# Values estimated by a neural network for materials that may not exist

Al-Au-Sn compound AlAu4Sn5 [P4/mmm, No. 123] by ML-r²SCAN => SOC-corrected cohesive energy 3.34 eV/atom